Estimates for ideal, clean interfaces

Within ML-estimated r²SCAN+rVV10, NiSi₂(111) (Fm3̄m)/CeO₂(111) (Fm3̄m) (remark: this method failed a lab check: work of separation) is found to have an ideal work of separation (W_sep) of 2.73 J m-2.
Within ML-estimated r²SCAN+rVV10, NdS₂(010) (P2₁/c)/MgS(100) (Fm3̄m) is found to have an ideal work of separation (W_sep) of 0.49 J m-2.
Within ML-estimated r²SCAN+rVV10, Mg₂SiO₄(100) (Pnma)/In₄Sn₃O₁₂(001) (P1̄) is found to have an ideal work of separation (W_sep) of 1.69 J m-2.
Fd-3m Co3O4(110) on F-43m BAs(110) was studied in ML-estimated r²SCAN+rVV10, where its ideal work of separation (W_sep) equals 1.99 J m-2.
Within ML-estimated r²SCAN+rVV10, YSi(010) (Cmcm)/VP(101̄0) (P6₃/mmc) is found to have an ideal work of separation (W_sep) of 2 J m-2.
Within ML-estimated r²SCAN+rVV10, Pmna PdP2O6(010) on F-43m GaSb(110) is found to have an ideal work of separation (W_sep) of 0.54 J m-2.
Fm-3m TiC(100) on Pm-3n Mo3Si(100) was studied in ML-estimated r²SCAN+rVV10, where its ideal work of separation (W_sep) equals 2.78 J m-2.
Within ML-estimated r²SCAN+rVV10, Immm V3B4(112) on Fm-3m ZrC(100) is found to have an ideal work of separation (W_sep) of 3.45 J m-2.
Within ML-estimated r²SCAN+rVV10, TiGe₂(111) (Fddd)/Sc₂C(0001) (P3̄m1) is found to have an ideal work of separation (W_sep) of 2.88 J m-2.
Within ML-estimated r²SCAN+rVV10, Fm-3m Co2FeAl(111) on Fm-3m Ir(111) is found to have an ideal work of separation (W_sep) of 4.94 J m-2.
Within ML-estimated r²SCAN+rVV10, Im-3m Cr(100) on I-42m Cu2ZnSiTe4(001) (remark: this method failed a lab check: work of separation) is found to have an ideal work of separation (W_sep) of 1.8 J m-2.
Within ML-estimated r²SCAN+rVV10, Pb₂O₃(100) (P2₁/c)/Sb₂S₃(100) (Pnma) is found to have an ideal work of separation (W_sep) of 0.57 J m-2.
Within ML-estimated r²SCAN+rVV10, P4/mmm TiAlN2(001) [rock salt (100)] on P-3m1 Ba5Nb4O15(0001) (remark: this method failed a lab check: work of separation) is found to have an ideal work of separation (W_sep) of 1.13 J m-2.
Sm(0001) (P6₃/mmc)/Nb₂C(100) (Pnma) was studied in ML-estimated r²SCAN+rVV10, where its ideal work of separation (W_sep) equals 3.3 J m-2.
Within ML-estimated r²SCAN+rVV10, CdTe(111)B (F4̄3m)/RbO(011) (Immm) is found to have an ideal work of separation (W_sep) of 0.56 J m-2.
Within ML-estimated r²SCAN+rVV10, PrB₆(111) (Pm3̄m)/Ba₄Ta₂O₉(0001) (P6₃/m) (remark: this method failed a lab check: work of separation) is found to have an ideal work of separation (W_sep) of 0.62 J m-2.